Surrogate-model predictions

Q: What does ML-estimated HSE06 hybrid DFT give for a calcium–zirconium defect pair (Ca<sub>Al</sub>–Zr<sub>Al</sub>) in theta-Al<sub>2</sub>O<sub>3</sub> [No. 12]?
A: The binding energy (positive if they attract) (Ca_Al(-1) + Zr_Al(0) → Ca_Al–Zr_Al(-1)) is 0.2 eV.

Task: estimate the surrogate HSE06 hybrid DFT result for a silver–lanthanum defect pair (Ag<sub>In</sub>–La<sub>In</sub>) in cubic In<sub>2</sub>O<sub>3</sub>.
Answer: binding energy (positive if they attract) (Fermi level at mid-gap) 0.27 eV

Task: estimate the ML-predicted HSE06 hybrid DFT result for a copper–manganese defect pair (Cu<sub>Zr</sub>–Mn<sub>i</sub>) in monoclinic ZrO<sub>2</sub> [No. 14].
Answer: binding energy (positive if they attract) (Cu_Zr(-2) + Mn_i(+1) → Cu_Zr–Mn_i(-1)) 2.32 eV

Task: estimate the ML-predicted HSE06 hybrid DFT result for a chlorine–antimony defect pair (Cl<sub>Ge</sub>–Sb<sub>Ge</sub>) in Ge.
Answer: binding energy (positive if they attract) (Cl_Ge(+1) + Sb_Ge(+1) → Cl_Ge–Sb_Ge(+2)) 0.69 eV

Q: What does estimated HSE06 hybrid DFT give for Mg on Si's site next to Mo on Zr's site in ZrSiO4 [I41/amd]?
A: The binding energy (positive if they attract) (Mg_Si(-2) + Mo_Zr(+2) → Mg_Si–Mo_Zr(0)) is 1.9 eV.

Q: What does surrogate HSE06 hybrid DFT give for Al on Zn's site next to Fe on Zn's site in InGaZnO4 [P2/m] (an ordered alloy)?
A: The binding energy (positive if they attract) (Fermi level at mid-gap) is -0.32 eV.

Q: What does surrogate HSE06 hybrid DFT give for C on P's site next to interstitial N in zinc-blende GaP [F-43m]?
A: The binding energy (positive if they attract) (between neutral defects) is 1.83 eV.

Task: estimate the surrogate HSE06 hybrid DFT result for a sulfur–fluorine defect pair (S<sub>Si</sub>–F<sub>i</sub>) in Si.
Answer: binding energy (positive if they attract) (S_Si(0) + F_i(+1) → S_Si–F_i(+1)) 1.86 eV

Task: estimate the surrogate HSE06 hybrid DFT result for a tellurium–oxygen defect pair (Te<sub>O</sub>–O<sub>i</sub>) in monoclinic HfO<sub>2</sub> [No. 14].
Answer: binding energy (positive if they attract) (between neutral defects) 2.15 eV

Task: estimate the ML-estimated HSE06 hybrid DFT result for a carbon–lutetium defect pair (C<sub>Cu</sub>–Lu<sub>Cu</sub>) in cuprite (Cu<sub>2</sub>O).
Answer: binding energy (positive if they attract) (C_Cu(0) + Lu_Cu(+1) → C_Cu–Lu_Cu(+1)) 1.38 eV

Q: What does ML-HSE06 hybrid DFT give for a tantalum–vacancy defect pair (Ta<sub>B</sub>–V<sub>N</sub>) in cubic BN?
A: The binding energy (positive if they attract) (Fermi level at mid-gap) is 2.6 eV.

Q: What does estimated HSE06 hybrid DFT give for Cu on Sc's site next to F on O's site in cubic Sc2O3 [Ia-3]?
A: The binding energy (positive if they attract) (Fermi level at mid-gap) is 0.98 eV.